Learned estimates of DFT results for real and hypothetical materials (not first-principles results)

With ML-r2SCAN+rVV10, we obtain for triclinic CrNb2Zr2Te3S6 in P-1 a predicted band-gap energy (incl. SOC) of 0.01 eV.
Calculations on cubic IrNiZrTi in F-43m with ML-r2SCAN yield a predicted band-gap energy (incl. SOC) of 0.00 eV.
With ML-r2SCAN+U+rVV10, we obtain for tetragonal MoK2OF5 in I4mm a predicted band-gap energy (incl. SOC) of 2.69 eV.
Calculations on monoclinic In3Fe4Ni2C3 in C2/c with ML-r2SCAN yield a predicted band-gap energy (incl. SOC) of 0.00 eV.
With ML-r2SCAN, we obtain for RhIrSn4 in P4/mmm a predicted band-gap energy (incl. SOC) of 0.00 eV.
With ML-r2SCAN, we obtain for cubic AuAs in Fm-3m a predicted band-gap energy (incl. SOC) of 0.00 eV.
With ML-r2SCAN, we obtain for Hf5Nb in P-62m a predicted band-gap energy (incl. SOC) of 0.00 eV.
Calculations on rhombohedral La6Mg2SbPd9 in R-3m with ML-r2SCAN yield a predicted band-gap energy (incl. SOC) of 0.00 eV.
Calculations on tetragonal Au2Pd5Ag in I4/mmm with ML-r2SCAN yield a predicted band-gap energy (incl. SOC) of 0.00 eV.
Calculations on monoclinic CrFeSbO6 in P2_1 with ML-r2SCAN+U yield a predicted band-gap energy (incl. SOC) of 0.67 eV.
Calculations on Ca3Au4Zn2 in C2/m with ML-r2SCAN yield a predicted band-gap energy (incl. SOC) of 0.00 eV.
With ML-HSE06, we obtain for triclinic SnGe12Si11O48 in P1 a predicted band-gap energy (incl. SOC) of 5.82 eV.